Predictions of a model fitted to DFT for possibly hypothetical materials (not first-principles results).

Q: What does ML-r²SCAN give for the Pd-Nb-Ga compound Pd5NbGa6 in Cmmm, No. 65?
A: The resistivity–mean free path product along the best axis is 12.3 ×10⁻¹⁶ Ω m².

Q: What does ML-r²SCAN give for the La-Ir-Pd-Sn compound La3Ir2Pd2Sn4 in Immm, No. 71?
A: The resistivity–mean free path product along the best axis is 19.0 ×10⁻¹⁶ Ω m².

Task: estimate the ML-r2SCAN+rVV10 result for lanthanum nickel telluride (La2NiTe6) in Amm2, No. 38.
Answer: resistivity–mean free path product along the best axis 17.9 ×10⁻¹⁶ Ω m²

Task: estimate the ML-r²SCAN result for the Mg-Ag-Ga compound MgAg6Ga8 in R-3, No. 148.
Answer: resistivity–mean free path product along the best axis 14.0 ×10⁻¹⁶ Ω m²

Task: estimate the ML-r²SCAN result for CoNi4Al5 in R-3.
Answer: resistivity–mean free path product along the best axis 10.6 ×10⁻¹⁶ Ω m²

Q: What does ML-r²SCAN give for the Mg-Al-Au compound Mg2Al2Au5 in P-1, No. 2?
A: The resistivity–mean free path product along the best axis is 12.4 ×10⁻¹⁶ Ω m².

Q: What does ML-r²SCAN give for Sc4Pd2GeAl in R-3m?
A: The resistivity–mean free path product along the best axis is 15.8 ×10⁻¹⁶ Ω m².

Task: estimate the ML-r²SCAN result for the Ni-Pt-Cu compound NiPt2Cu2 in C2/m, No. 12.
Answer: resistivity–mean free path product along the best axis 9.3 ×10⁻¹⁶ Ω m²

Task: estimate the ML-r²SCAN result for Tb3Hf3GaNi in P63mc.
Answer: resistivity–mean free path product along the best axis 22.2 ×10⁻¹⁶ Ω m²

Q: What does ML-r²SCAN give for Tl2VBiSe in P1?
A: The resistivity–mean free path product along the best axis is 29.3 ×10⁻¹⁶ Ω m².

Task: estimate the ML-r²SCAN result for Sr4Nd2Cu3Sn12Ir9 in P-4m2, No. 115.
Answer: resistivity–mean free path product along the best axis 14.3 ×10⁻¹⁶ Ω m²

Task: estimate the ML-r²SCAN result for molybdenum bismuth silicide (MoBi14Si) in Cmmm, No. 65.
Answer: resistivity–mean free path product along the best axis 24.7 ×10⁻¹⁶ Ω m²

Task: estimate the ML-r²SCAN result for Sc4AuTa3 in Cmmm.
Answer: resistivity–mean free path product along the best axis 9.3 ×10⁻¹⁶ Ω m²

Task: estimate the ML-r²SCAN result for Si4In in I4/m.
Answer: resistivity–mean free path product along the best axis 14.5 ×10⁻¹⁶ Ω m²

Q: What does ML-r2SCAN+rVV10 give for strontium niobium sulfide (SrNb4S8) in R-3m, No. 166?
A: The resistivity–mean free path product along the best axis is 16.2 ×10⁻¹⁶ Ω m².

Task: estimate the ML-r²SCAN result for FeNi3Ge3As in Pm, No. 6.
Answer: resistivity–mean free path product along the best axis 17.4 ×10⁻¹⁶ Ω m²